amorphous Sr15.5Si11.8B8.1Bi5.3O59.3 by ML-DFT (r2SCAN) (remark: a learned potential made the glass) => static dielectric constant ε_0 10
amorphous Ta52P30Si18 oxide by ML-DFT (r2SCAN) (remark: a learned potential made the glass) => static dielectric constant ε_0 10